Estimates, from a fitted model

For each compound: ML-estimated elastic constant C44 [GPa]; ML-estimated volume per atom [Å³]; ML-estimated thermal conductivity [W/(m K)]; ML-estimated enthalpy of formation from the elements [eV per atom]; ML-estimated bulk modulus [GPa]
VCr<sub>0.32</sub>Mo<sub>1.68</sub> 62 14.70 63 -0.06 236
Zr<sub>0.92</sub>Hf<sub>0.08</sub>Se<sub>0.9</sub> 87 20.3 3.50 -1.45 115
Si2F2O3 18.3 14.01 4.57 -3.22 28.8
ZrLiCl<sub>5</sub> 9.1 24.5 1.00 -2.08 14.8
In<sub>2</sub>MgSr<sub>3</sub>O<sub>9</sub> 56 13.53 2.54 -2.41 120
TiW<sub>2</sub>O<sub>8</sub> 28.7 16.56 3.70 -2.46 79
Zr<sub>2</sub>Ho<sub>2</sub>Nd<sub>2</sub>K<sub>2</sub>Te<sub>11</sub> 18.4 33.7 0.75 -1.42 29.5
Ge<sub>0.92</sub>Si<sub>0.08</sub>O<sub>2</sub> 44.7 12.71 9.2 -2.04 64